Estimated by a model fitted to DFT

crystal & functional & remark & work of separation [J/m²] \\
\hline
tantalum diantimonide (20$\bar{1}$) [C2/m]/CaGeN$_{2}$(110) [I$\bar{4}$2d] interface & surrogate r2SCAN+rVV10 & this method failed a lab check: work of separation & 1.1 \\
zirconium(0001) [P6$_{3}$/mmc]/magnesium aluminate (111) [Fd$\bar{3}$m] interface & surrogate r2SCAN+rVV10 & this method failed a lab check: work of separation & 2.8 \\
Im-3m Nb(100) on P4/mmm MnIr(101) & surrogate r2SCAN+rVV10 & - & 4.2 \\
Im-3m V(110) on Pm-3m VRh3(110) & surrogate r2SCAN+rVV10 & - & 5.3 \\